Predictions of a model fitted to DFT

Formula, Space group, Functional, Result
Cs2LiRh3F12, R-3, ML-r2SCAN + SOC, conduction spin splitting 0.0 meV
MnCuTi2O6, P1, ML-r2SCAN+U, zero point energy 66.7 meV/atom